- Co$_{0.88}$Nb$_{0.03}$B$_{0.09}$ glass: ML-r2SCAN meta-GGA (remark: a learned potential made the glass) E$_{form}$ 0.1 eV per atom
- Ca$_{16}$Zn$_{16}$Te$_{31}$Se (C2): ML-HSEsol predicted VBM–CBM gap 2.4 eV
- Pt$_7$Ga (Fm-3m): ML-r2SCAN meta-GGA bulk modulus B$_0$ 257 GPa
- Sr$_3$Sn$_5$Hg$_2$O$_{10}$ (Fdd2): ML-r2SCAN meta-GGA predicted VBM–CBM gap 1.1 eV
- BaEr2CuO5 (Immm): ML-r2SCAN+U average electron effective mass 5 m_0
- Cs$_9$Hf$_2$Ge$_{14}$Ir$_3$O$_{44}$ (P3m1): ML-r2SCAN meta-GGA ε$_s$ 10
- Ni$_{0.65}$Fe$_{0.12}$Si$_{0.23}$ glass: ML-r2SCAN meta-GGA (remark: a learned potential made the glass) mass per unit volume 7.7 g/cm^3
- Cs$_{12}$BaI$_{14}$ (R-3): ML-r2SCAN meta-GGA average electron effective mass 0.4 m_0